Machine-learning estimates, not calculations

| Crystal | Space group | Case | Functional | Result |
|---|---|---|---|---|
| monoclinic HfO2 | - | nearest-neighbor pair of an extra, interstitial iron atom and a Sn_Hf substitution | ML-predicted HSE06 | defect-pair binding energy for Sn_Hf(0) + Fe_i(0) → Sn_Hf–Fe_i(0) 0.24 eV |
| Si-I | - | Se replacing a Si atom paired with an extra, interstitial F atom | ML-estimated HSE06 | binding energy (positive if they attract) (Fermi level at the valence band's top) 0.05 eV |
| 4H-SiC | P63mc | N_C-Li_i pair | ML-predicted HSE06 | binding energy associated with N_C(+1) + Li_i(+1) → N_C–Li_i(+2) -0.47 eV |